Calculated results with some random noise added

approximate HSE06 predicts that a H interstitial beside substitutional C on the P sublattice in zinc-blende InP (F-43m) has a binding energy evaluated at the conduction band's bottom of 1.51 eV.

approximate HSE06 gives the 1NN complex of the Ge monovacancy with P occupying one Ge site in quartz-type GeO2 (remark: P_Ge–v_Ge can rearrange into a lower defect; v_Ge can rearrange into a lower defect) a charge-conserving binding energy for P_Ge(+1) + v_Ge(-2) → P_Ge–v_Ge(-1) of 1.8 eV.

approximate HSE06 gives the Ga_Si-Ga_Si pair in α-quartz SiO2 a binding energy for all-neutral constituents of 0.36 eV.

approximate HSE06 predicts that Ca on Zr's site next to Ga on Zr's site in monoclinic ZrO2 (remark: the host may rearrange around Ca_Zr–Ga_Zr(+1); a lower state of Ca_Zr–Ga_Zr(+1) may be missing; the host may rearrange around Ca_Zr(0); the host may rearrange around Ga_Zr(+1)) has a binding energy (positive if they attract) (Ca_Zr(0) + Ga_Zr(+1) → Ca_Zr–Ga_Zr(+1)) of 1.43 eV.

approximate HSE06 gives a nearest-neighbor pair of Sc replacing a Hf atom and a La_Hf substitution in ferroelectric orthorhombic HfO2 (remark: the host may rearrange around La_Hf–Sc_Hf(+1); the host may rearrange around La_Hf(+1)) an association energy for La_Hf(+1) + Sc_Hf(0) → La_Hf–Sc_Hf(+1) of 0.71 eV.

approximate HSE06 predicts that substitutional In on the Ga site paired with the O_N substitutional defect at nearest-neighbour distance in alpha-GaN has a binding energy with the Fermi level at the valence band's top of -0.1 eV.

approximate HSE06 gives the N_O-V_O complex in bixbyite In2O3 (Ia-3) (remark: the host may rearrange around N_O–v_O(+6); N_O–v_O(+6) may not be converged) a binding energy associated with N_O(+4) + v_O(+2) → N_O–v_O(+6) of -2 eV.

approximate HSE06 predicts that N substituting for O in the first coordination shell of the Ga-on-Hf substitution in Hf0.5Zr0.5O2 in hafnia's polar orthorhombic form, with Hf and Zr in alternate (001) planes (remark: Ga_Hf–N_O(-4) can rearrange into a lower defect; some electrons of Ga_Hf–N_O(-4) may be the host's own; the host may rearrange around Ga_Hf–N_O(-4); some electrons of Ga_Hf(-3) may be the host's own; the host may rearrange around Ga_Hf(-3)) has a binding energy when E_F lies at the conduction band's bottom of -0.56 eV.